ZnMnSn2O6 (R3, rhombohedral) was studied in ML-r2SCAN+U, with HSE06's ε∞, where its total (electronic + ionic) dielectric constant equals 13.
Within ML-r2SCAN and r2SCAN+rVV10, AgH2AuO2 (Pca21) is found to have a total (electronic + ionic) dielectric constant of 9.
Y2Te2SeIBrO11 (P4mm, tetragonal) was studied in ML-r2SCAN and r2SCAN+rVV10, where its total (electronic + ionic) dielectric constant equals 13.
EuMg2Bi2 (P-3m1, trigonal) was studied in ML-PBEsol+U, where its total (electronic + ionic) dielectric constant equals 19.
Rb2WS4 (C2/m) was studied in ML-r2SCAN meta-GGA, where its total (electronic + ionic) dielectric constant equals 6.4.
Cs2Sb2OF10 (P2/c, monoclinic) was studied in ML-r2SCAN meta-GGA, where its total (electronic + ionic) dielectric constant equals 5.5.
K2MgZn2Se4 (C2/m) was studied in ML-r2SCAN and r2SCAN+rVV10, where its total (electronic + ionic) dielectric constant equals 12.
La3AgSnS7 (P6_3, hexagonal) was studied in ML-r2SCAN meta-GGA, where its total (electronic + ionic) dielectric constant equals 17.
Within ML-r2SCAN meta-GGA, scheelite-type RaMoO4 is found to have a total (electronic + ionic) dielectric constant of 9.
Within ML-r2SCAN meta-GGA, Mg3NiAs4O14 (P2/c) is found to have a total (electronic + ionic) dielectric constant of 8.
Ba3SrSi8N8O8 (Pbcn) was studied in ML-r2SCAN meta-GGA, where its total (electronic + ionic) dielectric constant equals 11.
Zn2AlOsO6 (P2_1/c, monoclinic) was studied in ML-r2SCAN and HSE06, where its total (electronic + ionic) dielectric constant equals 21.
FeSc2AlO6 (P-6m2, hexagonal) was studied in ML-r2SCAN+U and PBEsol+U, where its total (electronic + ionic) dielectric constant equals 19.
Within ML-r2SCAN meta-GGA, NaSbO3 (R-3, rhombohedral) is found to have a total (electronic + ionic) dielectric constant of 7.
Ca2Sc4B2O11 (Fd-3m) was studied in ML-r2SCANh, where its total (electronic + ionic) dielectric constant equals 14.
Within ML-r2SCAN meta-GGA, KSr4TaGa4Si2O17 (Cm, monoclinic) is found to have a total (electronic + ionic) dielectric constant of 13.